| compound | space group | method | result |
|---|---|---|---|
| YZrScSn2O9 | P4mm | ML-DFT-r2SCAN | hole effective mass 1.9 m_e |
| Sc2SmMoO4(PO4) | Ibca | ML-DFT-r2SCAN | hole effective mass 8 m_e |
| Ba2H3Cl | P-3m1 | ML-DFT-r2SCAN | hole effective mass 0.6 m_e |
| HfTi2O5 | Cmc21 | ML-r2SCAN+U | hole effective mass 9 m_e |
| Na3GdCl6 | P4/m | ML-r2SCAN+rVV10 | hole effective mass 4 m_e |
| CsMg4Sb3 | P4/mmm | ML-r2SCAN+rVV10 | hole effective mass 0.7 m_e |
| CaPuV3Cl15 | R-3 | ML-r2SCAN+U | hole effective mass 10 m_e |
| Ag2SnGe4Te3S4 | C2 | ML-r2SCAN+rVV10 | hole effective mass 0.6 m_e |
| AlSnAsO4 | R3m | ML-r2SCAN+rVV10 | hole effective mass 1.8 m_e |
| Rb2AuCl | Cmcm | ML-r2SCAN+rVV10 | hole effective mass 0.5 m_e |
| K2Ag2ThS4 | C2/m | ML-r2SCAN+rVV10 | hole effective mass 1.1 m_e |
| RbPa(PO4)2 | P-3 | ML-DFT-r2SCAN | hole effective mass 5 m_e |
| MnWF6 | C2/m | ML-r2SCAN+U | hole effective mass 9 m_e |
| C16H20AuTa4NaO4Se6 | P-1 | ML-r2SCAN+rVV10 | hole effective mass 5 m_e |
| Ba2Zr6O11N2 | C2/m | ML-DFT-r2SCAN | hole effective mass 7 m_e |
| CsSr2Cr2F11 | I4/mmm | ML-r2SCAN+U | hole effective mass 34 m_e |
| CdClBr | R-3m | ML-r2SCAN+rVV10, averaged at 300 K | ⟨mh*⟩ 2.2 m_e |
| CsRhTe2 | P6_3/mmc | ML-r2SCAN+rVV10 | hole effective mass 1.2 m_e |
| BaNiCl4F | P-1 | ML-DFT-r2SCAN | hole effective mass 2.2 m_e |
| Ba2ZrS4 | P4_122 | ML-DFT-r2SCAN | hole effective mass 2.0 m_e |
| Rb2PbTa2O7 | Imm2 | ML-DFT-r2SCAN | hole effective mass 1.6 m_e |
| CaCe2Te2F4 | I4/mmm | ML-DFT-r2SCAN | hole effective mass 1.8 m_e |
| ordered Cd0.5Zn0.5Te0.5S0.5 | R3m | ML-r2SCAN+rVV10 | hole effective mass 0.5 m_e |
| Hf3BN5 | Pbam | ML-DFT-r2SCAN | hole effective mass 0.9 m_e |